# Values estimated by a neural network for known or invented materials

- Zr4CoNi (space group #123): ML-DFT (r2SCAN) stiffness coefficient c11 196 GPa
- GeB4O7 (space group #31): ML-DFT (r2SCAN) stiffness coefficient c11 336 GPa
- gold monocyanide (space group #183): ML-r2SCAN+rVV10 and r2SCAN stiffness coefficient c11 113 GPa
- Nd3ScMn3Ga10Fe5 (space group #47): ML-DFT (r2SCAN) stiffness coefficient c11 168 GPa
- Sr2AgGa3 (space group Cm): ML-DFT (r2SCAN) stiffness coefficient c11 79 GPa
- Ti2LiSb (space group P21/m): ML-DFT (r2SCAN) stiffness coefficient c11 142 GPa
- Ca5Sr (space group Cmmm): ML-DFT (r2SCAN) stiffness coefficient c11 25 GPa
- MgMn3NiPtO8 (space group C2): ML-r2SCAN+U stiffness coefficient c11 249 GPa
- Y12Zn9Co5Ni (space group P31m): ML-DFT (r2SCAN) stiffness coefficient c11 117 GPa
- SrPdBi (space group #187): ML-r2SCAN+rVV10 stiffness coefficient c11 118 GPa
- La3YHf7Cd14 (space group #227): ML-DFT (r2SCAN) stiffness coefficient c11 115 GPa
- TiNi2Al3 (space group #123): ML-DFT (r2SCAN) stiffness coefficient c11 238 GPa
- Mn3Ni7Si2 (space group R-3m): ML-DFT (r2SCAN) stiffness coefficient c11 310 GPa
- Ca2NiPtZn (space group #44): ML-DFT (r2SCAN) stiffness coefficient c11 129 GPa
- PtGa2 (space group P4/mmm): ML-DFT (r2SCAN) stiffness coefficient c11 171 GPa
- YInPdSn (space group #47): ML-DFT (r2SCAN) stiffness coefficient c11 132 GPa